Surrogate-model predictions

Ibam V6Si5(110) on Pm-3m VTc(110) was studied in ML-r2SCAN+rVV10, where its work of separation equals 5 J/m². Within ML-r2SCAN+rVV10, InI (001) with a PtCoO₂ (011̄2) overlayer (remark: this method failed a lab check: work of separation) is found to have a work of separation of 0.9 J/m². Ir (110) with a Zr (0001) overlayer was studied in ML-r2SCAN+rVV10, where its work of separation equals 6.5 J/m². Within ML-r2SCAN+rVV10, LiF (100) with a Ru (0001) overlayer (remark: this method failed a lab check: work of separation) is found to have a work of separation of 0.3 J/m². a Ce (001) coating on α-cristobalite-structured SiO₂ (001) was studied in ML-r2SCAN+rVV10 (remark: this method failed a lab check: a work of adhesion's change between two substrates), where its work of separation equals 2.9 J/m². Within ML-r2SCAN+rVV10, InP (111)B with a MgCu₂ (111) overlayer (remark: this method failed a lab check: work of separation) is found to have a work of separation of 2.2 J/m². K₃P (101̄0) with a Sr (0001) overlayer was studied in ML-r2SCAN+rVV10 (remark: this method failed a lab check: work of separation), where its work of separation equals 0.3 J/m². Within ML-r2SCAN+rVV10, P4/nmm ZrSiS(001) on Fd-3m Ge(111) (remark: this method failed a lab check: work of separation) is found to have a work of separation of 0.8 J/m². Er₂O₂Se (0001) with an YH₂ (111) overlayer was studied in ML-r2SCAN+rVV10 (remark: this method failed a lab check: work of separation), where its work of separation equals 2 J/m². Within ML-r2SCAN+rVV10, CuPN₂ (100) with an InF₃ (0001) overlayer is found to have a work of separation of 1 J/m². Within ML-r2SCAN+rVV10, PtGe (001) with a MoB₂ (011̄2) overlayer is found to have a work of separation of 2.6 J/m². Within ML-r2SCAN+rVV10, Ca₃BiN (110) with a NaHoS₂ (0001) overlayer is found to have a work of separation of 1.3 J/m². Ba₂ZnN₂ (110) with a HfSiO₄ (100) overlayer was studied in ML-r2SCAN+rVV10, where its work of separation equals 0.7 J/m². Within ML-r2SCAN+rVV10, LaMg₃ (111) with a CoPt (101) overlayer is found to have a work of separation of 3.3 J/m². SrS (100) with an IrSi (011) overlayer was studied in ML-r2SCAN+rVV10 (remark: this method failed a lab check: work of separation), where its work of separation equals 1 J/m². Within ML-r2SCAN+rVV10, LaCu₂ (101̄0) with a δ-NbN (100) overlayer is found to have a work of separation of 1.9 J/m². Within ML-r2SCAN+rVV10, TbMg (110) with a TiN (100) overlayer is found to have a work of separation of 1.9 J/m². TbZn (110) with a CoSn₂ (101) overlayer was studied in ML-r2SCAN+rVV10, where its work of separation equals 2.2 J/m². CoGa (110) with a NiB (111) overlayer was studied in ML-r2SCAN+rVV10, where its work of separation equals 3.4 J/m². Within ML-r2SCAN+rVV10, monoclinic Ga₂O₃ (100) with a BaAg₂ (011) overlayer (remark: this method failed a lab check: work of separation) is found to have a work of separation of 0.8 J/m². Ti₂N (210) with a δ-NbN (100) overlayer was studied in ML-r2SCAN+rVV10, where its work of separation equals 3.4 J/m². Within ML-r2SCAN+rVV10, rhombohedral GeTe (112̄0) with a Ta₂Ni (110) overlayer (remark: this method failed a lab check: work of separation) is found to have a work of separation of 3.2 J/m². Within ML-r2SCAN+rVV10, PbF₂ (111) with a Nb₃Te (111) overlayer (remark: this method failed a lab check: work of separation) is found to have a work of separation of 2.1 J/m². Fm-3m Mg2Si(110) on P-4m2 HgCdTe2(001) [zincblende (100)] was studied in ML-r2SCAN+rVV10, where its work of separation equals 0.7 J/m². Ir (100) with a ZrNi₃ (0001) overlayer was studied in ML-r2SCAN+rVV10, where its work of separation equals 5.4 J/m². Within ML-r2SCAN+rVV10, ZnSiO₃ (110) with a Dy₂O₂Te (101) overlayer is found to have a work of separation of 1.1 J/m². Within ML-r2SCAN+rVV10, TlCl (100) with a WN (101̄0) overlayer (remark: this method failed a lab check: work of separation) is found to have a work of separation of 0.4 J/m². P63/mmc Zr2InN(0001) on Fm-3m PtIn2(111) was studied in ML-r2SCAN+rVV10, where its work of separation equals 2.9 J/m². LaBi (100) with a TaB (001) overlayer was studied in ML-r2SCAN+rVV10, where its work of separation equals 1.7 J/m². a Be (0001) coating on ε-TaN-structured TaN (101̄1) was studied in ML-r2SCAN+rVV10 (remark: this method has passed no lab check, and failed one on pairs that react), where its work of separation equals 3.1 J/m². cubic ZrO₂ (111) with an InS (101) overlayer was studied in ML-r2SCAN+rVV10, where its work of separation equals 0.7 J/m². Within ML-r2SCAN+rVV10, a La (001) coating on baddeleyite-structured HfO₂ (1̄11) (remark: this method failed a lab check: a work of adhesion's change between two substrates) is found to have a work of separation of 1.5 J/m².